Machine-learning estimates, not calculations

Task: estimate the ML-predicted HSE06 result for interstitial Li next to interstitial Na in α-quartz SiO2 [P3221].
Answer: complex binding energy (neutral pair from neutral constituents, positive if bound) 3.48 eV